Surrogate-model predictions

CuAu-I ordered In0.5Ga0.5As, pair made of Zr at the Ga position and W at the In position, ordered alloy / estimated HSE06 / binding energy for W_{In} (q = +1) + Zr_{Ga} (q = +1) + e⁻ → (W_{In}-Zr_{Ga}) (q = +1) (positive means attraction): -0.09 eV
anatase TiO2 in I41/amd, Y on Ti's site next to interstitial Na / ML-HSE06 / binding energy for Y_{Ti} (q = -1) + Na_{i} (q = +1) → (Y_{Ti}-Na_{i}) (q = 0) (positive means attraction): 0.06 eV
2H-Se2W, pair made of an interstitial Co atom and Ta at the W position / ML-estimated HSE06 / binding energy for Ta_{W} (q = -1) + Co_{i} (q = +1) → (Ta_{W}-Co_{i}) (q = 0) (positive means attraction): 0.51 eV
bixbyite In2O3, pair made of Zn at the In position and Be at the In position / ML-predicted HSE06 / binding energy for Be_{In} (q = +1) + Zn_{In} (q = 0) → (Be_{In}-Zn_{In}) (q = +1) (positive means attraction): 1.13 eV
Cu2O in Pn-3m, no. 224, diffusion of interstitial Zr, cuprite, charge state +2 / estimated r2SCAN / migration barrier: 0.67 eV
beta-Ga2O3 in C2/m, no. 12, pair made of Mn at the Ga position and Fe at the Ga position / surrogate HSE06 / binding energy for Fe_{Ga} (q = 0) + Mn_{Ga} (q = 0) → (Fe_{Ga}-Mn_{Ga}) (q = 0) (positive means attraction): 0.09 eV
α-quartz GeO2 in P3_121, no. 152, pair made of an interstitial F atom and Sr at the Ge position / surrogate HSE06 (remark: shallow levels aren't counted) / charge-state transition level (-/0) referenced to the VBM: 1.85 eV
B4 OZn, pair made of a Zn interstitial and an interstitial Li atom / estimated HSE06 / binding energy for neutral pair from neutral constituents (positive means attraction): -0.32 eV